Values estimated by a neural network for materials that may not exist (not first-principles results).

Formula; Symmetry; Case; Functional; Mean in-plane tensile surface stress [N/m]
intermetallic Ca₄ZnSn₂(0001) slab; R3̄m, no. 166; -; ML-r2SCAN; 0.45
intermetallic ZrNi₄Zn₃(211) slab; P4/mmm, no. 123; -; ML-r2SCAN; 2.30
cesium lithium indium fluoride Cs₂LiInF₆; Fm3̄m, no. 225; (111) slab; ML-r2SCAN; -0.13
hafnium nickel silicide Hf₂Ni₃Si; R3̄m, no. 166; (0001) slab; ML-r2SCAN; 3.23
yttrium thallium tin sulfide YTlSn₂S₄; P2/m, no. 10; (100) slab; ML-r2SCAN; 0.19
zinc hafnium oxide ZnHfO₃; R3̄, no. 148; (0001) slab; ML-r²SCAN+U; -1.73
In2As4WO16; Pmma; (001) surface; ML-r2SCAN; 0.24
iron(III) tantalate(010) slab; C2/m, no. 12; -; ML-r²SCAN+U; 2.18
zirconium tin oxide ZrSnO₄; Cmmm, no. 65; (100) slab; ML-r2SCAN; 0.87
Sr₃SiI₂(111) slab; Fddd, no. 70; -; ML-r²SCAN+rVV10; 0.20
intermetallic SrCu₂Bi₂(401̄) slab; C2/m, no. 12; -; ML-r2SCAN; 0.78
CdTmAgSe3; Cmcm; (001) surface; ML-r²SCAN+rVV10; 0.05